ML estimates (not simulated directly):

ML-r2SCAN+rVV10 run on Sc3TeI7 in P4/nmm finished: CBM effective mass = 1.34 m0
ML-r2SCAN meta-GGA run on Ba₅Sr₁₀Mg₉Si₁₂ in #2 finished: CBM effective mass = 0.52 m0
ML-r2SCAN meta-GGA run on SrZr₂F₁₀ in #15 finished: CBM effective mass = 5.9 m0
ML-r2SCAN meta-GGA run on BaMg₃O₄ in #194 finished: CBM effective mass = 0.54 m0
ML-r2SCAN meta-GGA run on Nd₄In₃PtO₁₂ in #2 finished: CBM effective mass = 7.3 m0
ML-r2SCAN meta-GGA run on Na₂ThGe₂O₆ in #12 finished: CBM effective mass = 0.96 m0
ML-r2SCAN+rVV10 run on La₅C₂I₉ in #2 finished: CBM effective mass = 2.9 m0
ML-r2SCAN+rVV10 run on C₁₆H₂₄Al₆P₆S₂ in #2 finished: CBM effective mass = 2.9 m0
ML-r2SCAN+U run on BeSn2O4 in Fd-3m finished: CBM effective mass = 0.61 m0
ML-r2SCAN meta-GGA run on K₄O(CO₂)₂ in #68 finished: CBM effective mass = 1.52 m0
ML-r2SCAN+rVV10 run on NaLi₂YP₂ in #164 finished: CBM effective mass = 0.50 m0
ML-r2SCAN meta-GGA run on SnNb(AsO₄)₃ in #161 finished: CBM effective mass = 2.27 m0
ML-r2SCAN meta-GGA run on Fe₃AlN₄ in #115 finished: CBM effective mass = 1.99 m0
ML-r2SCAN+rVV10 run on C₂₄H₂₀BNa in #121 finished: CBM effective mass = 3.3 m0
ML-r2SCAN+rVV10 run on NaBaAsS₄ in #11 finished: CBM effective mass = 0.76 m0
ML-r2SCAN meta-GGA run on Fr3Cs9Br2Cl10 in C2/m finished: CBM effective mass = 0.42 m0